Estimates only: a machine-learned model predicted what each named method would give, and no value below is a calculation or measurement. Some random noise has been added.

The short answer is that the ML-estimated r2SCAN energy of segregation (dopant at the optimal interface site minus dopant in the semiconductor) for the Au_i defect at the junction of NiAs and Ge(100) (remark: an idealized interface) is -2.16 eV.
Within ML-estimated HSE06, the association energy (neutral defects, positive means attraction) for the Zr–Ag complex (Zrᵢ–Ag(La)) in rhombohedral perovskite LaAlO₃ comes to 9.0 eV.
For a vacancy of O next to interstitial vanadium in cubic Y2O3 (Ia-3), we find the ML-estimated HSE06 binding energy (positive if they attract) (between neutral defects) to be 1.8 eV.
This section concerns P on the S sublattice adjacent to the N adatom in ML WS<sub>2</sub>, whose binding energy (neutral pair relative to its separate neutral parts, positive if bound) in ML-estimated HSE06 is 0.9 eV.
In ML-estimated HSE06, the pairing energy (neutral pair from neutral constituents, energy cost of separating the pair) associated with interstitial Al next to interstitial F in ceria (CeO2) (Fm-3m) is about 2.7 eV.
With exchange and correlation described by ML-estimated r2SCAN, the segregation energy per dopant atom for a single N interstitial placed at the Li-on-Si(100) interface (remark: an idealized interface) is -1.9 eV.
With ML-estimated HSE06, the binding energy (positive if they attract) (between neutral defects) for the (Cl_O–N_O) defect complex in rutile tin(IV) oxide (P4₂/mnm) is 2.3 eV.
If ML-estimated HSE06 is used for the Te_S substitutional defect with the O-on-S substitution as its nearest neighbour in ML WS<sub>2</sub>, the resulting association energy (energy released on pairing, with all species neutral) is about 0.3 eV.
[ML-estimated r²SCAN+rVV10] The relaxed separation work for the TiN(001)/LaPO<sub>4</sub>(010) (monazite structure) interface with 8.1e14 atoms/cm² of H (remark: this method failed a lab check: a work of adhesion's change between two substrates) is 0.7 J/m².
In ML-estimated r2SCAN, the dopant segregation energy associated with substitutional Te in the interfacial region of ZrGe (FeB type)/Si(100) (remark: an idealized interface) is -2.28 eV.
For an interface holding 8.5e14 atoms/cm² of N between CuZn(110) and ZrN(001) (rock salt structure) (remark: not checked against measurements), ML-estimated r2SCAN gives the work of separation as 1.65 J/m².
With ML-estimated r2SCAN, the relaxed interfacial work of separation for the Ni(111)/Si<sub>3</sub>N<sub>4</sub>(0001) (α-silicon nitride structure) boundary decorated with an amount of Cl equivalent to 0.22 ML (remark: not checked against measurements) is about 0.25 J/m².
Modelling the Co interstitial at the interface of HfGe<sub>2</sub> (C49) on Si(110) (remark: an idealized interface) with ML-estimated r2SCAN, one finds that the interfacial dopant segregation energy is -2.3 eV.
